Estimates, from a fitted model

Columns: ML-estimated hardness [GPa]; ML-estimated Debye temperature Θ_D [K]
V$_5$Sb$_8$: 3.76 259
Rb₂HgSnTe₃Se: 0.87 128
Ti2Al0.5Sn0.5C: 4.10 607
GdPt4: 3.69 243
Ni$_2$C: 7.2 448
VIr$_2$ (#191): 6.8 394
Ba$_{0.25}$GeTePb$_{0.75}$O$_6$: 5.6 352
TbSbCl$_6$: 0.85 176
SmFeB2: 14.8 469
RbPr$_2$Cu$_3$Se$_5$: 1.90 218
TmB₄Mo: 23.1 719
EuGdRbS$_3$: 1.91 232
V2P0.77As0.23C: 8.9 679
Al(OsPb)$_2$: 4.37 200
manganese disilicide: 12.1 729
Be$_4$O: 12.1 1189